# A fitted model's guesses

At the ML-r2SCAN with HSE06 band edges level, Ni3B on GaN(0001) (remark: this method failed a lab check) shows an electron injection barrier of 1.27 eV.

According to ML-r2SCAN with HSE06 band edges, the ScP/GaAs(110) contact (remark: this method failed a lab check) has an electron injection barrier of 0.71 eV.

According to ML-r2SCAN with HSE06 band edges, the Y3Au2/Ge(100) contact (remark: this method failed a lab check) has an electron injection barrier of 0.26 eV.

At the ML-r2SCAN with HSE06 band edges level, Ti3Sb on AlGaN2(0001) (remark: this method failed a lab check) shows an electron injection barrier of 0.87 eV.

According to ML-r2SCAN with HSE06 band edges, ScPd2Ga on SiGe(001) (remark: this method failed a lab check) has an electron injection barrier of 0.50 eV.

According to ML-r2SCAN with HSE06 band edges, the LaPd5/3C-SiC(110) contact (remark: this method failed a lab check) has an electron injection barrier of 0.63 eV.

At the ML-r2SCAN with HSE06 band edges level, the Hf2Ga/Ge(111) contact (remark: this method failed a lab check) shows an electron injection barrier of 0.51 eV.

According to ML-r2SCAN with HSE06 band edges, TaMoN on SiGe(110) (remark: this method failed a lab check) has an electron injection barrier of 0.72 eV.

According to ML-r2SCAN with HSE06 band edges, the Hf2Si/ZnO(000-1) contact (remark: this method failed a lab check) has an electron injection barrier of 0.08 eV.

At the ML-r2SCAN with HSE06 band edges level, the SrSi/N-terminated diamond(111) contact (remark: this method failed a lab check) shows an electron injection barrier of 0.61 eV.

At the ML-r2SCAN with HSE06 band edges level, the YB12/Si(110) contact, with interfacial Sb (remark: this method failed a lab check) shows an electron injection barrier of 0.27 eV.

According to ML-r2SCAN with HSE06 band edges, the Ti3Pt5/Si(110) contact, with interfacial F (remark: this method failed a lab check) has an electron injection barrier of 0.58 eV.

According to ML-r2SCAN with HSE06 band edges, VPt2 on ZnO(0001) (remark: this method failed a lab check) has an electron injection barrier of -0.62 eV.

According to ML-r2SCAN with HSE06 band edges, the Hf3Rh5/AlN(0001) contact (remark: this method failed a lab check) has an electron injection barrier of 2.80 eV.

At the ML-r2SCAN with HSE06 band edges level, the ZrPd3/Ge(110) contact (remark: this method failed a lab check) shows an electron injection barrier of 0.53 eV.

According to ML-r2SCAN with HSE06 band edges, NbZn3 on AlN(0001) (remark: this method failed a lab check) has an electron injection barrier of 2.60 eV.